P3Mo (space group I4/mmm) was studied in ML-r2SCAN, where its intrinsic resistivity at 300 K equals 32 μΩ cm.
Ba5TiO4Co2 (space group Amm2) was studied in ML-r2SCAN, where its rigidity modulus equals 23 GPa.